Within ML-r²SCAN+U, tetragonal CoCrUO6 (space group #102) is found to have a speed of sound (transverse waves) of 3.5 km s⁻¹.

Within ML-r²SCAN+U, orthorhombic ordered In0.5Ga0.5O2 (space group #65) is found to have a speed of sound (transverse waves) of 3.3 km s⁻¹.

Within ML-r²SCAN, tetragonal Pd5NiCu4 (space group #123) is found to have a speed of sound (transverse waves) of 2.2 km s⁻¹.

orthorhombic ZrSn3O8 (space group #47) was studied in ML-r²SCAN, where its speed of sound (transverse waves) equals 3.9 km s⁻¹.

Within ML-r²SCAN, orthorhombic Ac2O2(O2) (space group #38) is found to have a speed of sound (transverse waves) of 2.3 km s⁻¹.

HfZr2Zn3 (space group Imma) was studied in ML-r²SCAN, where its speed of sound (transverse waves) equals 2.5 km s⁻¹.

orthorhombic LiCu3 (space group #65) was studied in ML-r²SCAN, where its speed of sound (transverse waves) equals 2.5 km s⁻¹.

La2ZrCu3 (space group Cmmm) was studied in ML-r²SCAN, where its speed of sound (transverse waves) equals 1.9 km s⁻¹.

Within ML-r²SCAN, Sc3Ta3Ir4Rh6 (space group P-62m) is found to have a speed of sound (transverse waves) of 2.5 km s⁻¹.

Within ML-r²SCAN, Ni4Zn5 (space group I4/mmm) is found to have a speed of sound (transverse waves) of 2.6 km s⁻¹.

orthorhombic Pr2YIn6SiGe6 (space group #38) was studied in ML-r²SCAN, where its speed of sound (transverse waves) equals 2.3 km s⁻¹.

rhombohedral Na2Au3Ge (space group #166) was studied in ML-r²SCAN+rVV10, where its speed of sound (transverse waves) equals 1.5 km s⁻¹.

Within ML-r²SCAN, tetragonal NaCuSi4Ag2Pd5 (space group #107) is found to have a speed of sound (transverse waves) of 2.2 km s⁻¹.

orthorhombic Y2Au (space group #58) was studied in ML-r²SCAN, where its speed of sound (transverse waves) equals 1.8 km s⁻¹.

tetragonal TaPaMn2 (space group #123) was studied in ML-r²SCAN, where its speed of sound (transverse waves) equals 2.2 km s⁻¹.

Within ML-r²SCAN, monoclinic WFe5Si (space group #6) is found to have a speed of sound (transverse waves) of 3.1 km s⁻¹.